Machine-learning estimates, not calculations

Calculations on tetragonal Mo₅Si₃(110) on top of hexagonal Tm(0001) with ML-r2SCAN+rVV10 yield a work of separation of 3.67 J/m².
Calculations on cubic LuMg(110) on top of hexagonal GaN(112̄0) with ML-r2SCAN+rVV10 (remark: this method failed a lab check: work of separation) yield a work of separation of 2.65 J/m².
Calculations on Pm-3m PdCu3(110) on R-3c Cr2O3(01-12) with ML-r2SCAN+rVV10 (remark: this method failed a lab check: work of separation) yield a work of separation of 1.8 J/m².
With ML-r2SCAN+rVV10, we obtain for Pm-3n Nb3Au(110) on Ia-3 Ho2O3(110) (remark: this method failed a lab check: work of separation) a work of separation of 2.57 J/m².
Calculations on orthorhombic ZrSi(010) on top of tetragonal PbTiO₃(210) with ML-r2SCAN+rVV10 (remark: this method failed a lab check: work of separation) yield a work of separation of 1.46 J/m².
Calculations on Zr(0001) deposited on NiSi₂(111) (fluorite structure) with ML-r2SCAN+rVV10 (remark: this method has passed no lab check, and failed one on pairs that react) yield a work of separation of 3.66 J/m².
Calculations on bcc Nb(110) on top of tetragonal AlInP₂(100) [zincblende (110)] with ML-r2SCAN+rVV10 (remark: this method failed a lab check: work of separation) yield a work of separation of 2.62 J/m².
Calculations on L12 NbRh₃(100) on top of rock-salt HoS(100) with ML-r2SCAN+rVV10 yield a work of separation of 3.07 J/m².